Values estimated by a neural network for possibly hypothetical materials (not simulated directly):

Formula & Method & Remark & Interfacial work of separation [J/m^2] \\
\hline
cubic ZnSe(110)/cubic TiN(100) interface & ML-r²SCAN+rVV10 & this method failed a lab check & 0.61 \\
cubic CuS$_{2}$(100)/orthorhombic NiSb$_{2}$(101) interface & ML-r²SCAN+rVV10 & this method failed a lab check & 0.72 \\